Within ML-HSE06 hybrid DFT, monoclinic K₂Cu₂PaSe₄ (C2/m) is found to have a predicted minimum direct band gap of 1.78 eV. Within ML-r2SCAN+rVV10, triclinic N₉H₇FO₄ (P1̄) is found to have a predicted minimum direct band gap of 2.82 eV. Within ML-r2SCAN+U, ZnCo4F12 (C2/m) is found to have a predicted minimum direct band gap of 1.18 eV. monoclinic ordered AlCdAgSe₁.₈S₁.₂ (Cm) was studied in ML-GW (G₀W₀@r2SCAN), where its predicted minimum direct band gap equals 1.97 eV. triclinic K₆CuSi₂O₈ (P1̄) was studied in ML-HSE06 hybrid DFT, where its predicted minimum direct band gap equals 3.92 eV. Within ML-r2SCAN+U, monoclinic CsNbWO₆ (Cc) is found to have a predicted minimum direct band gap of 3.57 eV. monoclinic ordered Al₀.₂₅Ga₀.₇₅FeCu₂O₅ (Pc) was studied in ML-HSE06 hybrid DFT, where its predicted minimum direct band gap equals 2.90 eV. Within ML-r2SCAN+U, orthorhombic MgGeFeO(PO₄)₂ (Pnma) is found to have a predicted minimum direct band gap of 2.59 eV. Within ML-HSE06 hybrid DFT, orthorhombic TlAgFe₂Se₂S₂ (Imm2) is found to have a predicted minimum direct band gap of 2.09 eV. Within ML-HSE06 hybrid DFT, monoclinic Si₄H₆O₄ (P2₁/c) is found to have a predicted minimum direct band gap of 6.48 eV. Within ML-HSE06 hybrid DFT, TiO(SeO3) (Pnma) is found to have a predicted minimum direct band gap of 4.08 eV. Within ML-r2SCAN meta-GGA, triclinic Ba₂Lu₂InBi₃O₁₃ (P1̄) is found to have a predicted minimum direct band gap of 1.13 eV.